{"compound": "Y2W2O7", "space_group": "Pmn21", "method": "ML-r2SCAN+U", "electron band mass [mₑ]": 2.24}
{"compound": "Sr12Al14O33", "space_group": "P1", "method": "ML-DFT-r2SCAN", "electron band mass [mₑ]": 0.50}
{"compound": "Cs3Mg2CdCl9", "space_group": "P-3m1", "method": "ML-r2SCAN+rVV10", "electron band mass [mₑ]": 0.43}
{"compound": "K8Ba3Zn8HgS16", "space_group": "R-3", "method": "ML-r2SCAN+rVV10", "electron band mass [mₑ]": 0.44}
{"compound": "Li2FBr", "space_group": "P-3m1", "method": "ML-r2SCAN+rVV10", "electron band mass [mₑ]": 0.47}
{"compound": "RaTi(BO3)2", "space_group": "R-3m", "method": "ML-r2SCAN, without spin-orbit coupling, over all directions", "electron band mass [mₑ]": 1.76}
{"compound": "CuBe2GaS4", "space_group": "I-4", "method": "ML-r2SCAN, without spin-orbit coupling, over all directions", "electron band mass [mₑ]": 0.54}
{"compound": "NaCaAsO4", "space_group": "Fmm2", "method": "ML-DFT-r2SCAN", "electron band mass [mₑ]": 0.48}